Machine-learning estimates for real and hypothetical materials (not first-principles results)

When SnBiC3F11 (space group P-1) is calculated with ML-r2SCAN+rVV10, the effective hole mass is 4.1 m_e.
When HgCd2Se2S (space group Cmc2_1) is calculated with ML-r2SCAN+rVV10, the effective hole mass is 0.94 m_e.
When ordered USe1.5S0.5 (space group C2/m) is calculated with ML-r2SCAN+rVV10, the effective hole mass is 4.2 m_e.
When Al2Zr2O7 (space group Fd-3m) is calculated with ML-r2SCAN, the effective hole mass is 1.60 m_e.
When LiZrO2H (space group P2_1/m) is calculated with ML-r2SCAN, the effective hole mass is 1.54 m_e.
We ran ML-r2SCAN+rVV10 on Rb3Sb2Br9 (space group P6_1) and found that its effective hole mass is 1.48 m_e.
We ran ML-r2SCAN+rVV10 on K3Y3PuS8 (space group R-3m) and found that its effective hole mass is 1.85 m_e.
When ordered Cs1.5Rb0.5Po (space group C2) is calculated with ML-r2SCAN+rVV10, the effective hole mass is 3.7 m_e.
We ran ML-r2SCAN on CsNO4 (space group I4_1/amd) and found that its effective hole mass is 14.8 m_e.
When GdTi2SnHSe8 (space group P1) is calculated with ML-r2SCAN, the effective hole mass is 1.00 m_e.
We ran ML-r2SCAN+rVV10 on C28H32N2Mo2 (space group P1) and found that its effective hole mass is 16.4 m_e.
We ran ML-r2SCAN+U on Mn2SnO4 (space group Pbam) and found that its effective hole mass is 3.15 m_e.
When MnSbS2Ga (space group C2/m) is calculated with ML-r2SCAN+rVV10, the effective hole mass is 0.82 m_e.
When LiBiTe2 (space group R-3m) is calculated with ML-HSE06 + SOC, the effective hole mass is 0.45 m_e.
We ran ML-r2SCAN on GdZnSbO (space group P1) and found that its effective hole mass is 0.319 m_e.
We ran ML-r2SCAN+rVV10, averaged at 300 K on NaRbSiF6 (space group P-31c) and found that its direction-averaged hole mass is 31.5 m_e.
We ran ML-r2SCAN+rVV10 on Cs2NbTe3 (space group Cmcm) and found that its effective hole mass is 7.9 m_e.
We ran ML-r2SCAN+rVV10 on AuInSnSe3 (space group Cmcm) and found that its effective hole mass is 0.47 m_e.
When Hg2SnBr6 (space group P-31m) is calculated with ML-r2SCAN+rVV10, the effective hole mass is 1.08 m_e.
We ran ML-r2SCAN on AcNaOSe (space group P4/nmm) and found that its effective hole mass is 1.20 m_e.
We ran ML-r2SCAN+rVV10, averaged at 300 K on Li2TeO4 (space group P21/c) and found that its direction-averaged hole mass is 4.5 m_e.
When FrZn14CuAg7F39 (space group C2/m) is calculated with ML-r2SCAN, the effective hole mass is 10.0 m_e.
When Sc6SeO12 (space group I-42d) is calculated with ML-r2SCAN, the effective hole mass is 3.8 m_e.
We ran ML-r2SCAN+U+rVV10 on Rh4VBr6F (space group Cm) and found that its effective hole mass is 3.4 m_e.
When C5H5BBrNO2 (space group P21/c) is calculated with ML-r2SCAN+rVV10, the effective hole mass is 5.3 m_e.
We ran ML-r2SCAN+rVV10 on Si6B2Sb5P5 (space group P1) and found that its effective hole mass is 0.302 m_e.
When C15H12Ag2N4O6S (space group P-1) is calculated with ML-r2SCAN+rVV10, the effective hole mass is 8.6 m_e.
We ran ML-r2SCAN+rVV10 on CsKCaBr4 (space group Cm) and found that its effective hole mass is 3.3 m_e.
We ran ML-r2SCAN+rVV10 on Sr3PCl3 (space group I4132) and found that its effective hole mass is 7.0 m_e.
We ran ML-r2SCAN+rVV10 on H22C14N3ClO6 (space group P-1) and found that its effective hole mass is 12.0 m_e.
When LaCrIrO6 (space group P-31c) is calculated with ML-r2SCAN+U, the effective hole mass is 3.9 m_e.
When LaBiS3 (space group P1) is calculated with ML-r2SCAN+rVV10, the effective hole mass is 1.20 m_e.